None of the values below was calculated or measured; each is a machine-learned estimate of what the named method would yield. Some random noise has been added.

Property: binding energy E<sub>b</sub> for neutral defects (positive if bound); system: Al on Si's site next to Re on Si's site in zinc-blende SiGe (F-43m, an ordered alloy); estimated DFT-HSE06 value: 0.3 eV.
For Be on Ge's site next to interstitial Pt in zinc-blende SiGe (F-43m, an ordered alloy), estimated DFT-HSE06 gives the binding energy E<sub>b</sub> (neutral pair from neutral constituents, energy cost of separating the pair) as about 1.62 eV.
Using estimated DFT-HSE06, we find that the pairing energy (positive = bound) for neutral defects for a B substitutional on Ge next to a Na substitutional on Ge (BGe–NaGe) in zinc blende SiGe (chemically ordered alloy) is about 1.3 eV.
For the complex formed when an extra copper atom between lattice sites joins a vacancy whose nearest neighbours include four Bi in diamond-cubic germanium (#227), we find the estimated DFT-HSE06 sequential binding energy (energy with which the preformed neutral cluster holds one further neutral interstitial) to be 1.28 eV.
